La4GeTeSe2 (#10) | ML-r²SCAN+rVV10 | visible light transmission (VLT) through a 10 nm film: 55.1 %
Si6Ir2O (#12) | ML-r2SCAN meta-GGA | visible light transmission (VLT) through a 10 nm film: 35.4 %